Neural-network predictions for possibly hypothetical materials

orthorhombic In2Cs3As3 [Cmcm] / ML-r²SCAN / estimated E_gap with SO coupling: 0.80 eV